Surrogate-model predictions

At the surrogate hybrid DFT (HSE06) level, the S–La complex (S_O–La_Hf) in hafnon (hafnium silicate) shows a binding energy of the complex ((La_Hf-S_O)••••• from La_Hf• + S_O••••, positive if bound) of 1.66 eV.
According to ML-predicted hybrid DFT (HSE06), interstitial Mn next to interstitial Ni in wurtzite ZnO (space group P63mc) has a binding energy of the complex ((Mnᵢ-Niᵢ)•• from Mnᵢ• + Niᵢ•, positive if bound) of -0.14 eV.
According to estimated hybrid DFT (HSE06), the C–Al complex (C_As–Al_Ga) in zinc-blende gallium arsenide (space group F-43m) has a binding energy of the complex (neutral defects, positive if bound) of 0.07 eV.
According to estimated DFT (r2SCAN), diffusion of N-site Br via N vacancies in wurtzite aluminum nitride (charge state +3) has a migration barrier of 4.48 eV.
At the ML-hybrid DFT (HSE06) level, the Ni–As complex (Niᵢ–As_Al) in alpha-alumina (remark: shallow levels aren't counted) shows an ε(+5/+4) − E_v of 0.16 eV.
At the ML-estimated DFT (r2SCAN) level, H migration by the vacancy mechanism in Ge (space group Fd-3m) (diamond-cubic, on Ge's site, paired with a vacancy of Ge, charge -1) shows a migration barrier of 1.69 eV.
At the ML-estimated hybrid DFT (HSE06) level, the Pt–C complex (Pt_C–C_Si) in 4H-silicon carbide (remark: shallow levels aren't counted) shows an ε(+2/+1) − E_v of 0.78 eV.
At the ML-hybrid DFT (HSE06) level, the N–As complex (N_O–As_Ti) in anatase titanium dioxide (space group I4₁/amd) (remark: shallow levels aren't counted) shows an ε(0/-2) − E_v of 3.57 eV.
At the ML-predicted hybrid DFT (HSE06) level, the O–C complex (Oᵢ–C_O) in alpha-quartz silica (space group P3₂21) shows a binding energy of the complex ((C_O-Oᵢ)× from C_O× + Oᵢ×, positive if bound) of 4.55 eV.
At the estimated hybrid DFT (HSE06) level, W on Ga's site next to interstitial Co in beta-Ga2O3 (space group C2/m) (remark: shallow levels aren't counted) shows an ε(+3/+2) − E_v of 2.06 eV.
According to ML-hybrid DFT (HSE06), the C–Si complex (Cᵢ–Si_Hf) in polar orthorhombic hafnium oxide (space group Pca2₁) (remark: shallow levels aren't counted) has an ε(-2/-3) − E_v of 5.52 eV.
According to ML-estimated DFT (r2SCAN), interstitial Co diffusion in rutile tin dioxide (charge state +1) has a migration barrier of 0.57 eV.
At the ML-hybrid DFT (HSE06) level, the Ca–C complex (Ca_In–C_O) in cubic indium oxide shows a binding energy of the complex ((C_O-Ca_In)• from C_O•• + Ca_In′, positive if bound) of 1.18 eV.
At the estimated DFT (r2SCAN) level, interstitial P diffusion in cuprite cuprous oxide (charge state +5) shows a migration barrier of 1.56 eV.
At the ML-predicted hybrid DFT (HSE06) level, substitutional vanadium adjacent to substitutional F in diamond (carbon) shows a binding energy of the complex ((F_C-vanadium_C)•• from F_C• + vanadium_C•, positive if bound) of 2.76 eV.
According to ML-predicted hybrid DFT (HSE06), the vanadium interstitial adjacent to the F interstitial in silicon-I has a binding energy of the complex ((Fᵢ-vanadiumᵢ)•• from Fᵢ• + vanadiumᵢ•, positive if bound) of 0.42 eV.
According to surrogate hybrid DFT (HSE06), the Se–Ga complex (Se_O–Ga_Zr) in monoclinic zirconia has a binding energy of the complex (Fermi energy at mid-gap, positive if bound) of 1.15 eV.
At the surrogate DFT (r2SCAN) level, Cl migration by the interstitial mechanism in MgO (space group Fm-3m) (rock-salt, charge +3) shows a migration barrier of 1.68 eV.
According to surrogate hybrid DFT (HSE06), the Mg–Cd complex (Mg_Zn–Cd_In) in IGZO (InGaZnO₄) (space group P2/m) (modeled as an ordered alloy) has a binding energy of the complex ((Cd_In-Mg_Zn)• from Cd_In• + Mg_Zn×, positive if bound) of 0.03 eV.
According to surrogate hybrid DFT (HSE06), the Cr–Ga complex (Crᵢ–Ga_Hf) in ordered Hf₀.₅Zr₀.₅O₂ (space group Pc) (modeled as an ordered alloy) (remark: shallow levels aren't counted) has an ε(+1/0) − E_v of 3.2 eV.
At the ML-hybrid DFT (HSE06) level, the Be–K complex (Beᵢ–K_Y) in C-type yttrium oxide shows a binding energy of the complex (Fermi energy at mid-gap, positive if bound) of 1.57 eV.
According to surrogate hybrid DFT (HSE06), the C–Ag complex (C_Te–Ag_Zn) in zinc telluride (ZnTe) (space group F-43m) (remark: shallow levels aren't counted) has an ε(-2/-3) − E_v of 1.13 eV.
According to ML-estimated hybrid DFT (HSE06), the Be–Br complex (Beᵢ–Br_N) in alpha-gallium nitride has a binding energy of the complex (neutral defects, positive if bound) of 0.52 eV.
According to ML-estimated hybrid DFT (HSE06), the P–Be complex (P_Se–Be_W) in 2H-tungsten diselenide (space group P6₃/mmc) (remark: shallow levels aren't counted) has an ε(-2/-3) − E_v of 1.28 eV.